ML-r²SCAN and HSE06 predicts that PdSiF6 (space group No. 148) has a static relative permittivity of 4.73.

ML-r2SCAN gives the (110) surface of Ga3Ta (space group Immm) a work function of 4.34 eV.